Machine-learning estimates, not calculations

TiO2 (space group I41/amd), interstitial Mn diffusion, anatase, charge +2 | ML-predicted r2SCAN | migration barrier 0.79 eV
ZnSe (space group F-43m), Hf in interstitial configuration [+3], zinc-blende | estimated r2SCAN | migration barrier 1.39 eV
CdTe, S substituting Te and migrating via a Te vacancy [+2], zinc-blende | estimated r2SCAN | activation energy for migration 1.15 eV
cubic In2O3, Zn_In substitutional defect as a nearest neighbour of a single Ni atom replacing In | estimated HSE06 (remark: shallow levels aren't counted) | 0/-1 ionization level above the VBM 1.35 eV
hexagonal La2O3 (space group P-3m1), Zr at a site normally held by La with H at an interstitial site as its nearest neighbour | ML-predicted HSE06 | binding energy with pair and constituents neutral 3.49 eV
ferroelectric orthorhombic HfO2, first-neighbour pair formed by a single Ba atom replacing Hf and substitutional B on the Hf site | estimated HSE06 (remark: shallow levels aren't counted) | ε(-3/-5) above the valence band maximum 5.91 eV
BeO, S_O–V_O pair [0], wurtzite | ML-estimated HSE06 | diffusion barrier 5.24 eV
bulk hexagonal BN, lithium atom occupying a boron site next to a vacancy on the boron site | estimated HSE06 | binding energy (positive if they attract) (Li_B(+1) + v_B(0) → Li_B–v_B(+1)) 3.99 eV
monoclinic ZrO2, Na(i), q = +1 | ML-r2SCAN | diffusion barrier 2.4 eV
silicon, F interstitial paired with interstitial Na | estimated HSE06 | pair binding energy for a Fermi level at the valence band's top -0.15 eV
zinc-blende AlAs, Zn on Al's site next to a vacancy of As | surrogate HSE06 (remark: shallow levels aren't counted) | (+2/0) level measured from the valence band maximum 0.6 eV
CuAu-I ordered InGaAs2 (space group P-4m2), Cu on In's site next to Zn on Ga's site, an ordered alloy | ML-HSE06 | binding energy for all-neutral constituents 0.14 eV
rutile SnO2 (space group P42/mnm), H at an interstitial site immediately neighbouring a single Cu interstitial | ML-HSE06 | energy released by the reaction Cu_i(+2) + H_i(+1) → Cu_i–H_i(+3) -0.59 eV
Hf0.5Zr0.5O2 in hafnia's polar orthorhombic form, with Hf and Zr in alternate (001) planes, Be_Zr-F_i pair | ML-estimated HSE06 | binding energy of the neutral pair 0.85 eV
β-Ga2O3, Nb on Ga's site next to interstitial Ga | ML-HSE06 (remark: shallow levels aren't counted) | ε(+5/+3) − E_V 2.02 eV
α-Al2O3, Zr in place of one Al atom paired with a Cu interstitial | surrogate HSE06 (remark: shallow levels aren't counted) | ε(0/-1) − E_V 7.24 eV
wurtzite AlN, nearest-neighbor pair of an Y_Al substitution and P in place of one Al atom | ML-estimated HSE06 | charge-conserving binding energy for P_Al(+2) + Y_Al(0) → P_Al–Y_Al(+2) 0.27 eV
cubic diamond (C), As on the C sublattice paired with an extra Cu atom between lattice sites at nearest-neighbour distance | estimated HSE06 (remark: shallow levels aren't counted) | ε(+2/+1) measured down from the conduction band edge 3.34 eV
4H-SiC, single Sn atom replacing C paired with substitutional Ni on the Si site at nearest-neighbour distance | estimated HSE06 | Fermi-level-dependent binding energy at the conduction band's bottom 0.66 eV
α-quartz GeO2, Al_Ge-P_O complex | ML-estimated HSE06 (remark: shallow levels aren't counted) | thermodynamic charge transition level (0/-1) from the valence band 3.81 eV
zincite (ZnO), one F atom in an interstitial position directly beside a single O vacancy | surrogate HSE06 | defect-pair binding energy for v_O(0) + F_i(-1) → v_O–F_i(-1) 0.65 eV
orthorhombic Si2N2O, niobium atom occupying a silicon site next to strontium on the silicon site | ML-estimated HSE06 | Fermi-level-dependent binding energy at the valence band's top -0.01 eV
TiC (space group Fm-3m), He_int, rock-salt | estimated r2SCAN | migration barrier 1.02 eV
germanium, diffusing Co interstitials in charge state 0 | surrogate HSE06 | kinetic barrier to long-range diffusion 0.17 eV